Calculated results with some random noise added

We ran approximate hybrid DFT (HSE06) on the Zr-Mg pair (ZrHf–MgHf) in ferroelectric orthorhombic HfO2 and found that its binding energy (positive if they attract) (Mg_Hf(-2) + Zr_Hf(0) → Mg_Hf–Zr_Hf(-2)) is 0.43 eV.

We ran approximate hybrid DFT (HSE06) on C on O's site next to S on O's site in β-Ga2O3 (C2/m) (remark: C_O–S_O(+6) may not be converged; the host may rearrange around C_O–S_O(+6)) and found that its binding energy (positive if they attract) (C_O(+4) + S_O(+2) → C_O–S_O(+6)) is -1.11 eV.

We ran approximate hybrid DFT (HSE06) on an oxygen–magnesium divacancy (VO–VMg) in periclase (MgO) and found that its binding energy (positive if they attract) (between neutral defects) is 7.16 eV.

When Ag on Zn's site next to N on O's site in wurtzite ZnO (P63mc) is calculated with approximate hybrid DFT (HSE06), the binding energy (positive if they attract) (between neutral defects) is 0.89 eV.

When P on Te's site next to a vacancy of Te in zinc-blende CdTe (F-43m) is calculated with approximate hybrid DFT (HSE06), the binding energy (positive if they attract) (P_Te(-1) + v_Te(+2) → P_Te–v_Te(+1)) is 1.01 eV.

When the Mg-Cd pair (MgGa–CdGa) in zinc-blende GaP (#216) is calculated with approximate hybrid DFT (HSE06), the binding energy (positive if they attract) (between neutral defects) is -0.16 eV.

We ran approximate hybrid DFT (HSE06) on the Si-Cl pair (SiAl–ClO) in α-Al2O3 (#167) (remark: some electrons of Si_Al(-2) may be the host's own) and found that its binding energy (positive if they attract) (Cl_O(+1) + Si_Al(-2) → Cl_O–Si_Al(-1)) is 1.89 eV.

When the vacancy-Mg pair (VO–MgCu) in cuprite (Cu2O) is calculated with approximate hybrid DFT (HSE06) (remark: Mg_Cu–v_O(0) has rearranged away from the named sites), the binding energy (positive if they attract) (between neutral defects) is 0.68 eV.

We ran approximate hybrid DFT (HSE06) on an oxygen–indium divacancy (VO–VIn) in InGaZnO4 (#10) (an ordered alloy) (remark: the host may rearrange around v_In–v_O(+2); a lower state of v_In–v_O(+2) may be missing; the host may rearrange around v_In(0)) and found that its binding energy (positive if they attract) (Fermi level at the valence band's top) is 0.99 eV.

When the S-Mg pair (SN–MgB) in BN (#216) is calculated with approximate hybrid DFT (HSE06), the binding energy (positive if they attract) (Mg_B(0) + S_N(+1) → Mg_B–S_N(+1)) is -0.19 eV.

When the O-P pair (O(i)–P(Si)) in alpha-quartz SiO2 (#154) is calculated with approximate hybrid DFT (HSE06), the binding energy (positive if they attract) (P_Si(+1) + O_i(-2) → P_Si–O_i(-1)) is 2.79 eV.

We ran approximate hybrid DFT (HSE06) on the Si-C pair (SiAl–CN) in 2H-AlN and found that its binding energy (positive if they attract) (between neutral defects) is 4.73 eV.